# Output of a DFT surrogate for known or invented materials (not calculations)

Calculations on La3Pt4Cu2 (C2/m) with ML-r²SCAN yield a Pugh ratio (K/G) of 5.01. Calculations on Au2GaInMn2S8 (Cm, monoclinic) with ML-r2SCAN+rVV10 yield a saturation magnetization of 0.004 T. With ML-r²SCAN, we obtain for SbCo2Pt (Ama2, orthorhombic) an ε′(633 nm) of -0.6. Calculations on CoNiGe (P-62m, hexagonal) with ML-r²SCAN yield a Young's modulus of 177 GPa. With ML-r²SCAN, we obtain for Ti2Mn8ZnN2 (P-1) an imaginary part of the dielectric constant due to interband transitions at 1.5 eV of 26.0. With ML-r²SCAN, we obtain for Ga2Pd3La2 (Cmcm, orthorhombic) a T_D of 179 K. Calculations on RaW3F20 (C2/m) with ML-r2SCAN+U+rVV10 yield a predicted E_g^SOC of 4.99 eV. With ML-r²SCAN, we obtain for SnAl3Ba2 (Pmm2, orthorhombic) a reflectance at a wavelength of 650 nm of 42.6 %. With ML-r²SCAN, we obtain for Au2Cu12Cr3V2Al3 (R3m, rhombohedral) a spin polarization ratio at the Fermi energy (absolute value) of 0.6 %. With ML-r²SCAN, we obtain for Hf6La4Ac2O21 (Fd-3m, cubic) a net spin moment of 0.000 μB per atom. With ML-HSE, we obtain for ZnHgNa2F8 (P-1, triclinic) a predicted E_g^SOC of 1.58 eV. Calculations on AuMg2SrN (P4/mmm, tetragonal) with ML-r²SCAN yield a reflectance at a wavelength of 450 nm of 31.2 %. Calculations on In2MgI8 (C2/m, monoclinic) with ML-r2SCAN+rVV10 yield a mass density of 4.64 g/cc. With ML-r²SCAN, we obtain for Pd3La4Ge (Pmm2, orthorhombic) an imaginary part of the dielectric function at 633 nm of 16.0. Calculations on Sn14H16Cl2Nb2O6 (Cmmm, orthorhombic) with ML-r2SCAN+rVV10 shifted to the HSE06 gap yield a Δn (long-wavelength limit) of 0.265. With ML-r²SCAN, we obtain for Rh7Y4Ge6 (Im-3m, cubic) a universal anisotropy factor A_U of 0.064.